About these data: all values are estimated by a machine-learned model of the named method and are neither calculated nor measured. Some random noise has been added.

Next is an extra Mn atom between lattice sites sitting between the Lu5Si3 film and the Ge(001) surface (remark: an idealized interface), where ML-r2SCAN puts the interfacial segregation energy (energy at the preferred interface site, taking the semiconductor interior as zero) at -3.1 eV.
With the ML-r2SCAN functional, the interface segregation energy (referenced to the dopant inside the semiconductor, negative if the best interface site attracts it) for an extra N atom between lattice sites in the interfacial region of Ca5Ge3/Ge(001) (remark: an idealized interface) works out to about -3.8 eV.
Evaluating the dopant segregation energy (best interface site relative to the semiconductor interior, negative if the interface is preferred) for interstitial Na sitting between the NiSi2 (fluorite type) film and the Ge(111) surface (remark: an idealized interface) with ML-r2SCAN gives -0.9 eV.
If you need the complex binding energy (sum of the two neutral formation energies minus that of the neutral pair) for a pair of adjacent defects in SiGe comprising an interstitial Al atom and one Nb atom in an interstitial position, ML-HSE06 gives 1.2 eV.
The predicted interstitial binding energy (relative to the existing neutral cluster and a distant neutral interstitial, positive if bound) for the Ru interstitial trapped by a complex of one vacancy and three In on adjoining lattice sites in Ge (Fd-3m), using ML-HSE06, is 2.0 eV.
The short answer is that the ML-HSE06 neutral-state binding energy for GaP containing Si at a site normally held by Ga and a single P vacancy as nearest neighbours is 0.1 eV.
Going by ML-HSE06, the pair binding energy (energy of the isolated neutral defects minus that of the neutral pair) for one Bi atom in place of a host As atom directly beside a single La atom replacing Al in zinc-blende AlAs should be -0.03 eV.
The ML-r2SCAN value of the best-site segregation energy for N at an interstitial site located at the Si(110)/HfRh3 boundary (remark: an idealized interface) is about -1.6 eV.
Turning to Cu(111)/B-ended aluminium diboride-type HfB2(0001) with a sheet density of 7.8e14 H atoms per cm² between film and substrate (remark: this method has passed no lab check, and failed one on pairs that react), the ML-r2SCAN+rVV10 relaxed work of separation (cost per unit area of detaching the film, with the impurity on the more favourable face) amounts to about 2.2 J/m².
The value we adopt for the ML-HSE06 defect-pair binding energy (all species neutral, positive for attraction) of substitutional Nb on the Si site in the first coordination shell of W substituting for Si in Si (Fd-3m) is 3.22 eV.
Turning to one Zn atom in place of a host Si atom placed at the TiCu-on-Si(001) interface (remark: an idealized interface), the ML-r2SCAN interfacial dopant segregation energy amounts to -2.1 eV.
Within ML-HSE06, the total binding energy (energy released on assembling the neutral cluster from isolated neutral defects) for the vacancy-centred As2SeV cluster in Si (Fd-3m) comes to 6.0 eV.
As for the Mn_i defect placed at the VPt-on-SiGe(110) interface (remark: an idealized interface), the solute segregation energy (energy with the dopant at its preferred interface site less that with it in the semiconductor) with ML-r2SCAN comes out at -1.8 eV.
